Q: What does ML-DFT-r2SCAN give for a HfC contact to AlGaN2(000-1)?
A: The interfacial energy per unit area (γ_int) is -0.30 J/m2.

Task: estimate the ML-r2SCAN+rVV10 result for CuGe4H12I4 (space group C2/m).
Answer: conduction-band effective mass 0.72 m0

Q: What does ML-DFT-r2SCAN give for CoInGe (space group Cmce)?
A: The heat of formation is 0.04 eV per atom.

Task: estimate the ML-DFT-HSE06 result for a native calcium interstitial (Ca_i) in CaLu2O4 (space group Fd-3m) (remark: further charges may be stable).
Answer: (+/0) defect level above the top of the valence band 5.30 eV